Surrogate-model predictions

ceria (CeO2) (Fm-3m), interstitial Ce next to interstitial vanadium (V, which isn't a vacancy) by ML-estimated HSE06 hybrid DFT → binding energy (Fermi level in the middle of the gap, energy released on pairing) -0.87 eV
c-boron nitride, sodium interstitial defect adjacent to a vanadium interstitial defect by ML-predicted HSE06 hybrid DFT → binding energy (Naᵢ¹⁺ + vanadiumᵢ²⁺ -> (Naᵢ-vanadiumᵢ)³⁺, energy released on pairing) -0.89 eV
diamond cubic silicon (Fd3̄m), vacancy–nickel defect pair (V_{Si}–Niᵢ) by ML-predicted HSE06 hybrid DFT → binding energy (V_{Si}⁰ + Niᵢ⁰ -> (V_{Si}-Niᵢ)⁰, energy released on pairing) 1.33 eV
monoclinic gallium oxide, beryllium–fluorine defect pair (Be_{Ga}–Fᵢ) by estimated HSE06 hybrid DFT → binding energy (Fermi level at the conduction band minimum, energy released on pairing) -0.2 eV
wurtzite aluminum nitride (P6₃mc), gallium–zirconium defect pair (Ga_{N}–Zr_{Al}) by surrogate HSE06 hybrid DFT → binding energy (Ga_{N}¹⁻ + Zr_{Al}¹⁺ -> (Ga_{N}-Zr_{Al})⁰, energy released on pairing) 1.41 eV
4H-silicon carbide (P6₃mc), magnesium–chlorine defect pair (Mg_{Si}–Clᵢ) by surrogate HSE06 hybrid DFT → binding energy (Mg_{Si}²⁻ + Clᵢ¹⁺ -> (Mg_{Si}-Clᵢ)¹⁻, energy released on pairing) 1.88 eV
InGaZnO₄ (IGZO) (P2/m), boron–tin defect pair (B_{In}–Sn_{In}), long-range-ordered alloy by ML-estimated HSE06 hybrid DFT → binding energy (Fermi level at the conduction band minimum, energy released on pairing) 0.06 eV
α-quartz silica (P3₂21), carbon–chromium defect pair (C_{Si}–Crᵢ) by surrogate HSE06 hybrid DFT → binding energy (neutral pair from neutral constituents, energy released on pairing) 1.5 eV